Estimated by a model fitted to DFT

## orthorhombic PtGe₂(101)/hexagonal BaAgP(101̄0)
ML-estimated r²SCAN+rVV10 results
remark: this method failed a lab check: work of separation
work of separation: 1.09 J m⁻²

## B2 ErMg(110)/orthorhombic Nb₃B₄(001)
ML-estimated r²SCAN+rVV10 results
work of separation: 3.32 J m⁻²

## cubic YbHg(110)/cubic LuMg(110)
ML-estimated r²SCAN+rVV10 results
work of separation: 2.29 J m⁻²

## hexagonal Ti₃Se₄(101̄0)/cubic Ca₃SnO(100)
ML-estimated r²SCAN+rVV10 results
remark: this method failed a lab check: work of separation
work of separation: 1.23 J m⁻²

## C15 ZrW₂(110)/orthorhombic HfSi₂(010)
ML-estimated r²SCAN+rVV10 results
work of separation: 4.61 J m⁻²

## Heusler Co₂MnGe(100)/cubic SrF₂(110)
ML-estimated r²SCAN+rVV10 results
remark: this method failed a lab check: work of separation
work of separation: 0.74 J m⁻²

## orthorhombic RuGa₂(001)/cubic HfO₂(111)
ML-estimated r²SCAN+rVV10 results
work of separation: 0.86 J m⁻²

## cubic BaMoO₃(100)/cubic KCl(100)
ML-estimated r²SCAN+rVV10 results
remark: this method failed a lab check: work of separation
work of separation: 0.54 J m⁻²